Surrogate-model predictions

| Formula | Theory | Remark | Work of separation per unit area [J m⁻²] |
|---|---|---|---|
| δ-NbN(100)/cubic scandium arsenide (100) interface | ML-r2SCAN+rVV10 | - | 1.3 |
| orthorhombic platinum digermanide (110)/hexagonal hafnium(0001) interface | ML-r2SCAN+rVV10 | - | 3.4 |
| orthorhombic palladium monogermanide (101)/hexagonal lanthanum fluoride selenide (10-12) interface | ML-r2SCAN+rVV10 | this method failed a lab check: work of separation | 1.2 |
| monoclinic zirconium tritelluride (001)/cubic aluminum arsenide (110) interface | ML-r2SCAN+rVV10 | this method failed a lab check: work of separation | 0.4 |
| CaCu5-type YCo5(0001)/γ′-Cu3Al(001) interface | ML-r2SCAN+rVV10 | - | 3.8 |
| hexagonal Ru7B3(0001)/rhombohedral antimony(0001) interface | ML-r2SCAN+rVV10 | - | 2.7 |
| tetragonal Cu2CdSiTe4(110)/monoclinic arsenic triselenide (010) interface | ML-r2SCAN+rVV10 | - | 0.3 |
| trigonal CaMg2As2(0001)/antifluorite magnesium silicide (111) interface | ML-r2SCAN+rVV10 | - | 1.6 |
| P-3m1 SrZn2As2(10-11) on Fd-3m Ge(100) | ML-r2SCAN+rVV10 | - | 0.9 |
| cubic titanium carbide (100)/rhombohedral Ti8C5(01-12) interface | ML-r2SCAN+rVV10 | - | 4.5 |
| rock-salt neodymium monotelluride (100)/tetragonal tungsten monoboride (001) interface | ML-r2SCAN+rVV10 | - | 2 |
| hcp osmium(10-11)/B2 ErMg(110) interface | ML-r2SCAN+rVV10 | - | 4.2 |
| orthorhombic Y3Ge4(001)/fluorite-type praseodymium dihydride (110) interface | ML-r2SCAN+rVV10 | - | 1.7 |
| C2/c Pd5B2(100) on P21/c MoO2(010) | ML-r2SCAN+rVV10 | - | 1.4 |
| cubic trimolybdenum silicide (110)/cubic V3Sb(110) interface | ML-r2SCAN+rVV10 | - | 6.8 |
| monoclinic niobium diantimonide (10-1)/tetragonal Nb5Se4(100) interface | ML-r2SCAN+rVV10 | - | 0.5 |